Machine-learning estimates for real and hypothetical materials (not simulated directly).

## CdCrO4 [Cmcm], neutral O vacancy
ML-r²SCAN results
change in net magnetic moment per vacancy: 0.46 Bohr magnetons

## RbTlI4 (rubidium thallium iodide) [I4mm], point defect Va_Tl[0]
ML-r²SCAN+rVV10 results
change in net magnetic moment per vacancy: 0.01 Bohr magnetons

## Hg2Na4Si3O10 [C2/c], point defect Va_O[0]
ML-r²SCAN+U results
change in net magnetic moment per vacancy: 0.00 Bohr magnetons

## La4TiSe4 (lanthanum titanium selenide) [I4/m], point defect Va_Se[0]
ML-r²SCAN results
change in net magnetic moment per vacancy: 0.01 Bohr magnetons

## Na2Ca2HfO5 [C2/m], neutral O vacancy
ML-r²SCAN results
change in net magnetic moment per vacancy: 0.00 Bohr magnetons

## AlSc2SiSe4 [P-3m1], point defect Va_Se[0]
ML-HSE results
change in net magnetic moment per vacancy: 0.00 Bohr magnetons

## Ra6Ni2Ge3Os3O22 [P-1], point defect Va_O[0]
ML-r²SCAN+rVV10 results
change in net magnetic moment per vacancy: 0.02 Bohr magnetons

## Mn5In2O6 (manganese indium oxide) [P-31m], point defect Va_O[0]
ML-r²SCAN results
change in net magnetic moment per vacancy: 0.01 Bohr magnetons

## aluminum monotelluride [P63/mmc], point defect Va_Te[0]
ML-r²SCAN+rVV10 results
change in net magnetic moment per vacancy: 0.00 Bohr magnetons

## CoSc2HfO6 [Ibca], neutral O vacancy
ML-r²SCAN+U results
change in net magnetic moment per vacancy: 0.00 Bohr magnetons

## AuTe2Se [C2/m], point defect Va_Au[0]
ML-r²SCAN results
change in net magnetic moment per vacancy: 0.00 Bohr magnetons

## Ba3Rh2O7 [I4/mmm], neutral O vacancy
ML-r²SCAN results
change in net magnetic moment per vacancy: 0.06 Bohr magnetons

## InTi7C8 [Fm-3m], neutral C vacancy
ML-r²SCAN results
change in net magnetic moment per vacancy: 0.00 Bohr magnetons

## Th4AgN2 (thorium silver nitride) [Cmcm], point defect Va_N[0]
ML-r²SCAN results
change in net magnetic moment per vacancy: 0.00 Bohr magnetons

## Pt3Ga4V3ScLi2 [P3m1], point defect Va_Pt[0]
ML-r²SCAN results
change in net magnetic moment per vacancy: 0.02 Bohr magnetons

## Ti2Os3Al [P4/mmm], neutral Al vacancy
ML-r²SCAN results
change in net magnetic moment per vacancy: 0.00 Bohr magnetons